Output of a DFT surrogate for real and hypothetical materials

Crystal & Symmetry & System & Theory & Remark & Result \\
\hline
samarium ruthenium boride SmRu$_4$B$_4$ & #142 & (101) face & ML-r2SCAN meta-GGA & - & surface energy 2.40 J/m2 \\
amorphous Zn$_{0.66}$Zr$_{0.34}$O$_x$ & - & - & ML-r2SCAN+rVV10 & a learned potential made the glass & formation energy -2.45 eV/atom \\
magnesium yttrium selenide MgY$_2$Se$_4$ & #63 & - & ML-r2SCAN+rVV10 & - & mean electron mass 0.55 m_e \\
Pm-3m AuZn(110) on Fd-3m Co3O4(110) & - & - & ML-r2SCAN+rVV10 with HSE06 band edges & this method failed a lab check & electron barrier 1.38 eV \\
manganese copper telluride MnCuTe$_6$ & #38 & (120) face & ML-RPBE & - & adsorption energy of H by RPBE 0.37 eV \\
SrScCuSeS2 & Cmcm & - & ML-r2SCAN meta-GGA & - & static permittivity 17.9 \\
rubidium magnesium aluminum phosphide RbMgAlP$_2$ & #14 & (120) face, from the bulk band edges & ML-r2SCAN+rVV10 & - & ionization energy 3.98 eV \\
copper nickel tin telluride CuNi$_7$Sn$_8$Te$_8$ & #1 & - & ML-r2SCAN+rVV10 & - & predicted band gap 0.00 eV \\